Machine-learning estimates (not first-principles results)

amorphous (Al2O3)0.387(HfO2)0.387(La2O3)0.177(Sc2O3)0.048 / ML-r2SCAN+rVV10 (remark: a learned potential made the glass) / Young's modulus E 120 GPa
amorphous (B2O3)0.515(ZrO2)0.273(HfO2)0.212 / ML-r2SCAN+rVV10 (remark: a learned potential made the glass) / Young's modulus E 69 GPa
amorphous As47Sb10Te24Se19 / ML-r2SCAN+rVV10 (remark: a learned potential made the glass) / Young's modulus E 20.2 GPa
amorphous (TiO2)0.466(WO3)0.398(Al2O3)0.136 / ML-r2SCAN+rVV10 (remark: a learned potential made the glass) / Young's modulus E 70 GPa
amorphous Ti40Cu15Mg14N31 / ML-DFT-r2SCAN (remark: a learned potential made the glass; the modulus is about 15% above a fully relaxed glass's) / Young's modulus E 136 GPa
amorphous Hf40Nb37Si23 oxide / ML-r2SCAN+rVV10 (remark: a learned potential made the glass) / Young's modulus E 89 GPa
amorphous (HfO2)0.726(Al2O3)0.223(La2O3)0.051 / ML-r2SCAN+rVV10 (remark: a learned potential made the glass) / Young's modulus E 143 GPa
amorphous Sb29Ge3Se66Te2 / ML-r2SCAN+rVV10 (remark: a learned potential made the glass) / Young's modulus E 19.1 GPa
amorphous Si0.81Ti0.19O0.8N0.8 / ML-r2SCAN+rVV10 (remark: a learned potential made the glass) / Young's modulus E 152 GPa
amorphous B0.51Al0.19Si0.18Hf0.12O0.877N0.515 / ML-r2SCAN+rVV10 (remark: a learned potential made the glass) / Young's modulus E 103 GPa
amorphous Co59Si4B37 / ML-DFT-r2SCAN (remark: a learned potential made the glass; the modulus is about 15% above a fully relaxed glass's) / Young's modulus E 221 GPa
amorphous (La2O3)0.587(SiO2)0.206(SrO)0.206 / ML-r2SCAN+rVV10 (remark: a learned potential made the glass) / Young's modulus E 74 GPa